Predictions of a model fitted to DFT for real and hypothetical materials (not first-principles results):

[ML-DFT-r2SCAN] orthorhombic MgIr2B6 (magnesium iridium boride) in Immm: predicted band gap = 0.00 eV
[ML-r²SCAN+rVV10] trigonal BeNiHfS4 (beryllium nickel hafnium sulfide) in P3m1: predicted band gap = 0.21 eV
[ML-r²SCAN+rVV10] monoclinic Sr35YBi15 intermetallic in C2/c: predicted band gap = 0.00 eV
[ML-DFT-r2SCAN] monoclinic Sc2Ce2N3 (scandium cerium nitride) in C2/m: predicted band gap = 0.00 eV